Surrogate-model predictions

At the surrogate r²SCAN+rVV10 level, PbFCl-type CaHBr (001) on a SiO2 (001) (P43212) substrate shows a separation work of 0.61 J/m2. At the surrogate r²SCAN+rVV10 level, hexagonal Pt2Ge (10-11) on a monoclinic ZrO2 (11-1) substrate (remark: this method failed a lab check: work of separation) shows a separation work of 1.28 J/m2. At the surrogate r²SCAN+rVV10 level, tetragonal Ga2Te5 (101) on an orthorhombic YF3 (010) substrate shows a separation work of 0.22 J/m2. At the surrogate r²SCAN+rVV10 level, olivine-type BeAl2O4 (101) on a rhombohedral LaAlO3 (01-12) substrate shows a separation work of 2.15 J/m2. According to surrogate r²SCAN+rVV10, hexagonal Ho (10-10) on a trigonal Sc2C (0001) substrate has a separation work of 2.25 J/m2. According to surrogate r²SCAN+rVV10, cubic BaMoO3 (100) on an orthorhombic CsPbBr3 (010) substrate (remark: this method failed a lab check: work of separation) has a separation work of 1.18 J/m2. According to surrogate r²SCAN+rVV10, cubic LaRu2 (100) on a hexagonal Re (0001) substrate has a separation work of 3.84 J/m2. At the surrogate r²SCAN+rVV10 level, orthorhombic ScAlO3 (110) on an orthorhombic TcP3 (100) substrate shows a separation work of 1.21 J/m2. According to surrogate r²SCAN+rVV10, orthorhombic ZrPtGe (100) on a rhombohedral Ti5Al2C3 (0001) substrate has a separation work of 4.06 J/m2. According to surrogate r²SCAN+rVV10, tetragonal TiAlN2 (110) [rock salt (100)] on a tetragonal VNi3 (101) substrate has a separation work of 2.89 J/m2. At the surrogate r²SCAN+rVV10 level, hexagonal Cr2AlC (0001) on a cubic Ca (100) substrate shows a separation work of 2.26 J/m2. At the surrogate r²SCAN+rVV10 level, WC-type MoP (0001) on a fcc Pd (100) substrate shows a separation work of 5.02 J/m2. According to surrogate r²SCAN+rVV10, Ni(111) on TiC(001) (rock salt structure) (remark: this method has passed no lab check, and failed one on pairs that react) has an ideal work of separation (W_sep) of 3.42 J/m2. According to surrogate r²SCAN+rVV10, fcc Pt (100) on a hexagonal CdS (0001)A substrate (remark: this method failed a lab check: work of separation) has a separation work of 2.14 J/m2. According to surrogate r²SCAN+rVV10, α-W (100) on a tetragonal K2PdCl4 (001) substrate (remark: this method failed a lab check: work of separation) has a separation work of 2.14 J/m2. According to surrogate r²SCAN+rVV10, 2H-AgAlO2 (10-10) on an orthorhombic OsP2 (101) substrate has a separation work of 1.16 J/m2. At the surrogate r²SCAN+rVV10 level, R-3m Cs2O(0001) on P63/mmc Zr2N2S(0001) shows a separation work of 0.48 J/m2. According to surrogate r²SCAN+rVV10, TaN (10-11) (P-62m) on an orthorhombic PbBr2 (001) substrate (remark: this method failed a lab check: work of separation) has a separation work of 0.99 J/m2. According to surrogate r²SCAN+rVV10, orthorhombic Cu3Sn (001) on an orthorhombic BaCu2Se2 (100) substrate (remark: this method failed a lab check: work of separation) has a separation work of 1.49 J/m2. At the surrogate r²SCAN+rVV10 level, HfO2 (001) (Pbca) on a tetragonal Ca4As2O (001) substrate shows a separation work of 1.23 J/m2. According to surrogate r²SCAN+rVV10, P-3m1 Ta2C(01-11) on F-43m SiGe(110) (remark: this method failed a lab check: work of separation) has a separation work of 2.8 J/m2. According to surrogate r²SCAN+rVV10, δ-Ni2Si (100) on a tetragonal GeO2 (100) substrate (remark: this method failed a lab check: work of separation) has a separation work of 1.06 J/m2. According to surrogate r²SCAN+rVV10, hexagonal Zr (0001) on a hexagonal Li3P (10-10) substrate (remark: this method failed a lab check: work of separation) has a separation work of 1.38 J/m2. At the surrogate r²SCAN+rVV10 level, CsCl-type YbPd (110) on a rhombohedral RbErO2 (0001) substrate (remark: this method failed a lab check: work of separation) shows a separation work of 0.32 J/m2.